Machine-learning estimates, not calculations

Crystal; Functional; Remark; Interfacial work of separation [J m-2]
cubic lanthanum monotelluride (100) with a tetragonal tantalum tetratelluride (110) overlayer; estimated r2SCAN+rVV10; -; 1.06
B1 holmium monosulfide (100) with a hexagonal cobalt(0001) overlayer; estimated r2SCAN+rVV10; -; 1.99
tetragonal Zr2Ni(101) with a tetragonal NbPd3(112) overlayer; estimated r2SCAN+rVV10; -; 3.89
cubic titanium nickel tin (110) with an orthorhombic copper diselenide (010) overlayer; estimated r2SCAN+rVV10; this method failed a lab check: work of separation; 2.14
ruthenium(0001)/molybdenum disilicide-structured molybdenum disilicide (101) interface; estimated r2SCAN+rVV10; this method has passed no lab check, and failed one on pairs that react; 4.6
MgCu2-type ZrW2(110) with a monoclinic Pd7Se2(001) overlayer; estimated r2SCAN+rVV10; -; 4.65
CsCl-type TbMg(100) with a CsCl-type HoRh(100) overlayer; estimated r2SCAN+rVV10; -; 3.33
A15 trichromium silicide (110) with a face-centered cubic palladium(100) overlayer; estimated r2SCAN+rVV10; -; 4.84
trigonal SrGeTeO6(0001) with a hexagonal lanthanum(0001) overlayer; estimated r2SCAN+rVV10; this method failed a lab check: work of separation; 1.36
indium(101)/MnP-structured palladium monosilicide (111) interface; estimated r2SCAN+rVV10; this method has passed no lab check, and failed one on pairs that react; 1.68
Cmcm TiSi2(010) on Fd-3m MgIn2S4(100); estimated r2SCAN+rVV10; this method failed a lab check: work of separation; 1.63
Co2Si-type dinickel germanide (100) with an orthorhombic niobium monoboride (010) overlayer; estimated r2SCAN+rVV10; -; 4.13
tetragonal tungsten disilicide (001) with an orthorhombic copper diselenide (010) overlayer; estimated r2SCAN+rVV10; -; 1.36
cubic Ir3Ge7(110) with a cubic LaRu2(110) overlayer; estimated r2SCAN+rVV10; -; 3.33
hexagonal niobium diboride (0001) with a hexagonal PtSn(10-10) overlayer; estimated r2SCAN+rVV10; -; 3.32
rhombohedral Ba2NF(0001) with an orthorhombic barium zinc oxysulfide (110) overlayer; estimated r2SCAN+rVV10; -; 0.91
Cmcm NbB(001) on Fm-3m CoSi2(111); estimated r2SCAN+rVV10; -; 3.44
P21/c Pt5Se4(001) on Pa-3 ZnSe2(110); estimated r2SCAN+rVV10; this method failed a lab check: work of separation; 0.72
hexagonal scandium diboride (10-11) with a NaCl-type mercury polonide (100) overlayer; estimated r2SCAN+rVV10; -; 1.81
hexagonal InGaO3(11-20) with a cubic actinium dihydride (110) overlayer; estimated r2SCAN+rVV10; this method failed a lab check: work of separation; 2.41
P63/mmc WB2(0001) on Fm-3m PrN(100); estimated r2SCAN+rVV10; this method failed a lab check: work of separation; 2.82
R-3m Ti8C5(01-12) on Fm-3m Ca(100); estimated r2SCAN+rVV10; -; 1.42
P-3m1 Ta2C(10-10) on P-3m1 BaMg2As2(0001); estimated r2SCAN+rVV10; this method failed a lab check: work of separation; 2.44
cubic cesium chloride (110) with a face-centered cubic gold(100) overlayer; estimated r2SCAN+rVV10; this method failed a lab check: work of separation; 0.46
α-Ti3SiC2(10-12) with a rutile-type ruthenium dioxide (100) overlayer; estimated r2SCAN+rVV10; -; 4.48
Pmc21 InGaN2(110) [wurtzite (10-10)] on Cmcm BaPdS2(010); estimated r2SCAN+rVV10; -; 1.58
P4/mmm TiAlN2(001) [rock salt (100)] on Pm-3m ThRh3(111); estimated r2SCAN+rVV10; -; 2.92
FeB-type titanium monoboride (001) with a trigonal Sb2Te(0001) overlayer; estimated r2SCAN+rVV10; -; 1.96
Im-3m Li(110) on Im-3m V(100); estimated r2SCAN+rVV10; -; 1.92
cubic ruthenium aluminide (100) with a cubic LaMg2(100) overlayer; estimated r2SCAN+rVV10; -; 3.86
orthorhombic lanthanum yttrium oxide (100) with an orthorhombic rhodium(III) sulfide (001) overlayer; estimated r2SCAN+rVV10; -; 1.55
orthorhombic V6Si5(011) with a B2 NdHg(110) overlayer; estimated r2SCAN+rVV10; -; 2.43